compound & space group & functional & rigidity modulus [GPa] \\
\hline
NaNiUS3 (sodium nickel uranium sulfide) & Cmcm & ML-DFT (r2SCAN) & 23.0 \\
BaGaSi7Te12 & P1 & ML-DFT-PBEsol & 5.6 \\
Hg2SeTe & P2/m & ML-r2SCAN+rVV10 & 10.6 \\
Au3GeP7 & P21/m & ML-DFT (r2SCAN) & 52 \\